These calculated values have been blurred a little, so none is exact.

In the approximate HSE description of Ca on La's site next to a vacancy of Al in rhombohedral LaAlO3 (R-3c) (remark: the host may rearrange around Ca_La–v_Al(0)), the metastable (0/−) charge transition level above the VBM is 0.74 eV.
For the metastable (0/−) charge transition level above the VBM for Al on Sn's site next to Ga on Sn's site in rutile SnO2 (P42/mnm) (remark: the host may rearrange around Al_Sn–Ga_Sn(0)), the approximate PBE0 value is 1.45 eV.
The approximate HSE number for the metastable (2−/3−) charge transition level above the VBM of a lanthanum–strontium defect pair (La_Zr–Sr_Zr) in monoclinic ZrO₂ is 1.16 eV.
Method: approximate r²SCAN; property: metastable (2+/+) charge transition level above the VBM; structure: a nitrogen–zinc defect pair (N_O–Zn_Ga) in Ga1 In1 O4 Zn1 (P2/m, ordered alloy structure) (remark: the host may rearrange around N_O–Zn_Ga(+2)); value: about 0.6 eV.
Approximate HSE | a scandium–yttrium defect pair (Sc_Hf–Y_Zr) in Hf1 O4 Zr1 (Pc, ordered alloy structure) | metastable (0/−) charge transition level above the VBM | about 1.22 eV
The approximate PBE0 prediction for the metastable (+/0) charge transition level above the VBM of a nitrogen–tin defect pair (N_O–Sn_Hf) in baddeleyite-type HfO₂ is 2.06 eV.
Evaluating the metastable (3+/2+) charge transition level above the VBM for C on O's site next to interstitial Ga in β-Ga2O3 (C2/m) with approximate r²SCAN gives about 1.3 eV.
Approximate r²SCAN puts the metastable (2+/+) charge transition level above the VBM for an aluminum–tin defect pair (Al_Zn–Sn_Zn) in wurtzite ZnO (P6₃mc) at 1.28 eV.
In approximate r²SCAN, the metastable (4+/3+) charge transition level above the VBM associated with a carbon–magnesium defect pair (C_O–Mg_Hf) in m-HfO₂ (remark: the host may rearrange around C_O–Mg_Hf(+4); C_O–Mg_Hf(+4) may not be converged) is 2.18 eV.
Note that the approximate r²SCAN metastable (0/−) charge transition level above the VBM for O on N's site next to interstitial N in wurtzite AlN (P63mc) is 3.0 eV.
The value we adopt for the approximate r²SCAN metastable (6+/5+) charge transition level above the VBM of a beryllium–nitrogen defect pair (Be_Ga–N_O) in β-Ga₂O₃ (remark: Be_Ga–N_O(+6) has rearranged away from the named sites; the host may rearrange around Be_Ga–N_O(+6); Be_Ga–N_O(+6) may not be converged) is about -0.1 eV.
System: a carbon–indium defect pair (C_N–In_Ga) in hexagonal GaN; functional: approximate HSE; metastable (3+/2+) charge transition level above the VBM: 1.16 eV.
The entry for a nitrogen–tellurium defect pair (N_P–Te_P) in zincblende GaP (remark: the host may rearrange around N_P–Te_P(-1)) records the approximate r²SCAN metastable (0/−) charge transition level above the VBM as 2.01 eV.
Using approximate HSE, we find that the metastable (2+/+) charge transition level above the VBM for F on O's site next to Sb on Ge's site in rutile GeO2 (P42/mnm) is 3.5 eV.
We consider Al on La's site next to interstitial H in hexagonal La2O3 (P-3m1), for which the approximate r²SCAN metastable (+/0) charge transition level above the VBM is 3.84 eV.
Evaluating the metastable (2−/3−) charge transition level above the VBM for a germanium–germanium defect pair (Ge_Y–Ge_Y) in cubic Y₂O₃ (Ia3̄) with approximate PBE0 gives about 5.46 eV.
Q: What is the approximate HSE metastable (0/−) charge transition level above the VBM for an aluminum–indium defect pair (Al_Hf–In_Hf) in monoclinic HfO₂ (P2₁/c) (remark: the host may rearrange around Al_Hf–In_Hf(0))? A: about 2.1 eV.
